Machine-learning estimates, not calculations

formula, symmetry, system, theory, result
diamond-cubic Ge, Fd-3m, Al on the Ge site paired with Cr replacing a Ge atom, ML-estimated HSE06, binding energy for E_F pinned at mid-gap -0.01 eV
polar orthorhombic HfO2, -, H_i-Mn_i complex, ML-HSE06, binding energy (positive if they attract) (between neutral defects) 1.88 eV
rutile GeO2, -, chlorine interstitial beside antimony substituting for germanium, ML-estimated HSE06, binding energy (positive if they attract) (Sb_Ge(+1) + Cl_i(+1) → Sb_Ge–Cl_i(+2)) -0.41 eV
silicon, -, chromium interstitial next to a copper atom at an interstitial site, ML-estimated HSE06, binding energy of the 0 complex 0.66 eV
theta-Al2O3, C2/m, C atom occupying an O site paired with a Sb_Al substitution, ML-HSE06, binding energy (positive if they attract) (between neutral defects) 3.17 eV
monoclinic Ga2O3, -, 1NN complex of one F atom in place of a host O atom with the Cr_i defect, ML-estimated HSE06, fixed-charge binding energy (q = +3) -0.78 eV
CuAu-type InGaAs2, -, "Se_As-Si_Ga pair, an ordered alloy", surrogate HSE06, "complex binding energy, Se_As(+1) + Si_Ga(+1) + 2 e⁻ → Se_As–Si_Ga(0) -0.44 eV"
wurtzite AlN, -, Li-on-Al substitution and C at an interstitial site side by side, ML-HSE06, binding energy with pair and constituents neutral 4.95 eV
wurtzite GaN, -, first-neighbour pair formed by Nb on the Ga sublattice and the N monovacancy, ML-estimated HSE06, pair binding energy at total charge -1 2 eV
zinc-blende ZnS, -, Ta-on-Zn substitution directly beside the La-on-Zn substitution, ML-predicted HSE06, binding energy (positive if they attract) (La_Zn(+1) + Ta_Zn(+1) → La_Zn–Ta_Zn(+2)) -0.24 eV
4H-SiC, -, Ge atom occupying a Si site paired with K replacing a Si atom, ML-predicted HSE06, association energy for Ge_Si(0) + K_Si(+1) → Ge_Si–K_Si(+1) 0.02 eV
HfZrO4, Pc, "complex of an extra Li atom between lattice sites and F occupying one O site at nearest-neighbour separation, an ordered alloy", ML-estimated HSE06, defect-pair binding energy for F_O(+1) + Li_i(-1) → F_O–Li_i(0) 0.5 eV
litharge-type SnO, -, one Re atom in place of a host Sn atom and Sn on the O sublattice on neighbouring sites, estimated HSE06, neutral binding energy 1.08 eV
monoclinic ZrO2, -, substitutional Cu on the Zr site directly beside Nb at a site normally held by Zr, estimated HSE06, pair binding energy (Cu_Zr(-3) + Nb_Zr(+1) → Cu_Zr–Nb_Zr(-2)) 0.91 eV
bulk hexagonal BN, -, nearest-neighbour configuration of Zr occupying one B site and an interstitial Cl atom, ML-predicted HSE06, stabilization energy of the pair in Zr_B(+1) + Cl_i(+1) → Zr_B–Cl_i(+2) -0.16 eV
cuprite (Cu2O), -, C on O's site next to Na on Cu's site, ML-HSE06, binding energy associated with C_O(0) + Na_Cu(0) → C_O–Na_Cu(0) -0.16 eV
hafnon (HfSiO4), -, Re replacing a Si atom paired with a Sn atom occupying a Si site, ML-estimated HSE06, binding energy of the -3 complex 0.09 eV
rock-salt MgO, -, one Ga atom in place of a host Mg atom in the first coordination shell of the Ca-on-Mg substitution, estimated HSE06, binding energy with the Fermi level at the valence band's top -0.03 eV
diamond (C), -, one Co atom in an interstitial position in the first coordination shell of the Cu_i defect, estimated HSE06, "complex binding energy, Co_i(0) + Cu_i(-1) → Co_i–Cu_i(-1) 1.76 eV"
β-Si3N4, -, B on Si's site next to interstitial K, ML-estimated HSE06, binding energy of the pair in charge state -2 -0.11 eV
wurtzite ZnO, -, F on the O sublattice and substitutional N on the O site on neighbouring sites, ML-estimated HSE06, E_B (neutral) 1.72 eV
anatase TiO2, -, Al on Ti's site next to Ge on Ti's site, estimated HSE06, pair binding energy (Al_Ti(-1) + Ge_Ti(0) → Al_Ti–Ge_Ti(-1)) 0.06 eV
bixbyite Y2O3, -, substitutional Te on the O site next to Ga occupying one Y site, estimated HSE06, "complex binding energy, Ga_Y(0) + Te_O(0) → Ga_Y–Te_O(0) 1.55 eV"
zinc-blende SiGe, F-43m, "O_Si-Na_i complex, an ordered alloy", ML-HSE06, binding energy (positive if they attract) (O_Si(0) + Na_i(+1) → O_Si–Na_i(+1)) 0.78 eV